formula & space group & functional & remark & predicted band gap [eV] \\
\hline
monoclinic K$_2$AgCu$_2$Cl$_6$ & #12 & ML-DFT-HSE06 & - & 0.00 \\
C18H18N2 & P-1 & ML-DFT-HSE06 & - & 3.81 \\
lead erbium sulfide PbEr2S4 & Pnma & ML-GW (G0W0@r2SCAN) & 4f levels left out & 3.39 \\
orthorhombic LaY$_2$Au & #62 & ML-DFT-HSE06 & - & 0.00 \\
orthorhombic SrHf$_2$O$_5$ & #71 & ML-PBE0 & - & 5.95 \\
orthorhombic Cu$_6$Pd$_2$OF$_3$ & #33 & ML-DFT-HSE06 & - & 0.00 \\
trigonal Y$_3$Cd$_2$Si$_3$Te$_8$Se$_6$ & #156 & ML-DD-RSH-CAM with spin-orbit coupling & - & 0.95 \\
monoclinic Ba$_2$HI$_2$F & #11 & ML-DFT-HSE06 & - & 4.48 \\